README: all listed values are machine-learned estimates of what the stated method would give and should not be cited as calculations or measurements. Some random noise has been added.

Question: For the Dy₀.₉Si₀.₁O₁.₅₅/SiGe(100) heterointerface hosting Sb substituting for Si (remark: an idealized interface; a learned potential made the glass), what is the segregation energy per atom (most stable interface position minus a position inside the semiconductor) in estimated r2SCAN meta-GGA? Answer: -0.7 eV.
Within estimated r2SCAN meta-GGA, the segregation energy for substitutional C at the boundary between SiGe(110) and a film of ZrGe (remark: an idealized interface) comes to about -1.32 eV.
Method: estimated r2SCAN meta-GGA; property: segregation energy (energy change on moving the dopant from inside the semiconductor to its most stable interface site); structure: one Se atom in place of a host Si atom at the plane of contact between B₀.₉Hf₀.₁O₁.₅₅ and Si(100) (remark: an idealized interface; a learned potential made the glass); value: -0.6 eV.
When one P atom in place of a host Si atom where Tb₂O₃ meets Si(100) (remark: an idealized interface; a learned potential made the glass) is treated with estimated r2SCAN meta-GGA, the segregation energy (dopant energy at the best interface site minus that inside the semiconductor) is about -0.3 eV.
For reference, the estimated r2SCAN meta-GGA segregation energy (final minus initial energy as the dopant leaves the semiconductor interior for the best interface site) for interstitial N where W₅Si₃ meets Si(111) (remark: an idealized interface) is about -1.6 eV.
In the estimated r2SCAN meta-GGA description of an interstitial Au atom at an interface site in the ErSi/SiGe(100) stack (remark: an idealized interface), the segregation energy (final minus initial energy as the dopant leaves the semiconductor interior for the best interface site) is -3.4 eV.
